Surrogate-model predictions

{"compound": "B₂₇-TiB(001)/antiperovskite Ti₃AlN(100) stack", "method": "ML-predicted r2SCAN+rVV10", "interface separation energy [J m⁻²]": 5.9}
{"compound": "TiN(001)/TiSi(110) (FeB structure) stack", "method": "ML-predicted r2SCAN+rVV10", "remark": "this method has passed no lab check, and failed one on pairs that react", "work of interfacial separation per unit area [J m⁻²]": 1.78}
{"compound": "In(101)/PtSi(011) (MnP structure) stack", "method": "ML-predicted r2SCAN+rVV10", "remark": "this method has passed no lab check, and failed one on pairs that react", "work of interfacial separation per unit area [J m⁻²]": 1.61}
{"compound": "fluorite-type PrH₂(111)/cubic SiGe(110) stack", "method": "ML-predicted r2SCAN+rVV10", "remark": "this method failed a lab check: work of separation", "interface separation energy [J m⁻²]": 1.8}
{"compound": "Im-3m Ra(110) on I-4 Ni3P(100)", "method": "ML-predicted r2SCAN+rVV10", "interface separation energy [J m⁻²]": 2.09}
{"compound": "orthorhombic RuB₂(001)/tetragonal TaMoN(001) stack", "method": "ML-predicted r2SCAN+rVV10", "interface separation energy [J m⁻²]": 2.28}
{"compound": "Pm-3m Sc3InN(110) on Pm-3n Nb3Au(110)", "method": "ML-predicted r2SCAN+rVV10", "interface separation energy [J m⁻²]": 3.01}
{"compound": "Cmc21 WP2(111) on P63/mmc Pt2Si3(0001)", "method": "ML-predicted r2SCAN+rVV10", "interface separation energy [J m⁻²]": 2.34}
{"compound": "hexagonal TaSi₂(0001)/PbFCl-type NdSF(001) stack", "method": "ML-predicted r2SCAN+rVV10", "remark": "this method failed a lab check: work of separation", "interface separation energy [J m⁻²]": 1.45}
{"compound": "orthorhombic ScSi(001)/cubic Co₂MnGa(100) stack", "method": "ML-predicted r2SCAN+rVV10", "interface separation energy [J m⁻²]": 3.7}
{"compound": "P63/mmc K3As(0001) on Pmc21 ScAlN2(100) [wurtzite (11-20)]", "method": "ML-predicted r2SCAN+rVV10", "interface separation energy [J m⁻²]": 0.8}
{"compound": "R-3m TlSbTe2(10-14) on Fm-3m CaF2(110)", "method": "ML-predicted r2SCAN+rVV10", "interface separation energy [J m⁻²]": 0.3}
{"compound": "hexagonal Ru(0001)/α-V₃S(110) stack", "method": "ML-predicted r2SCAN+rVV10", "interface separation energy [J m⁻²]": 4.38}
{"compound": "tetragonal TiSb₂(101)/D03 LaMg₃(110) stack", "method": "ML-predicted r2SCAN+rVV10", "interface separation energy [J m⁻²]": 1.83}
{"compound": "fcc Th(100)/hexagonal MoS₂(0001) stack", "method": "ML-predicted r2SCAN+rVV10", "remark": "this method failed a lab check: work of separation", "interface separation energy [J m⁻²]": 1.32}
{"compound": "cubic Mo₃Ga(110)/monoclinic HfO₂(10-1) stack", "method": "ML-predicted r2SCAN+rVV10", "remark": "this method failed a lab check: work of separation", "interface separation energy [J m⁻²]": 2.42}